Machine-learning estimates, not calculations

We ran surrogate DFT-HSE06 on P hopping between interstitial positions in 3C-silicon carbide (neutral charge state) and found that its migration barrier is 1.53 eV. We ran estimated DFT-HSE06 on F on O's site next to interstitial Ni in monoclinic HfO2 (P21/c) and found that its pairing energy for F_O• + Niᵢ•• -> (F_O–Niᵢ)••• (energy released on pairing) is -0.46 eV. We ran ML-DFT-HSE06 on the B_Zr–P_Hf center in monoclinic HZO (Pc) (ordered alloy) and found that its pairing energy for Fermi level at the conduction band minimum (energy released on pairing) is -0.13 eV. We ran ML-estimated DFT-HSE06 on the Be_Si–Naᵢ center in diamond cubic silicon and found that its pairing energy for neutral defects (energy released on pairing) is 2.1 eV. When the C_In–N_As center in CuAu-I ordered GaInAs₂ (P-4m2) (ordered alloy) is calculated with estimated DFT-HSE06 (remark: shallow levels aren't counted), the trap level Et − Ev (0/+) is 0.42 eV.